Task: estimate the ML-r²SCAN result for V3Fe4 (Fmmm).
Answer: plasma frequency 4.17 eV

Q: What does ML-r²SCAN give for Ti5ZrN5 (C2/m)?
A: The plasma frequency is 3.65 eV.